Values estimated by a neural network (not calculations)

Mg on Al's site in Al2SbAs (space group I-42d) was studied in ML-r²SCAN+rVV10 with HSE06 band edges (remark: further charges may be stable), where its transition level ε(0/-) measured from the VBM equals 0.07 eV. Li substituting for Ca in calcium gallium phosphide Ca$_3$GaP$_3$ (space group No. 64) was studied in ML-HSE (remark: further charges may be stable), where its transition level ε(0/-) measured from the VBM equals 0.13 eV. A vacant O site in ErCsP$_4$O$_{12}$ (space group No. 14) was studied in ML-DD-RSH-CAM (remark: further charges may be stable; 4f levels left out), where its transition level ε(0/-) measured from the VBM equals 8.59 eV. Within ML-r²SCAN+rVV10 with HSE06 band edges, Mn on Mo's site in MoSeS (space group P63mc) (remark: further charges may be stable) is found to have a transition level ε(0/-) measured from the VBM of 0.81 eV.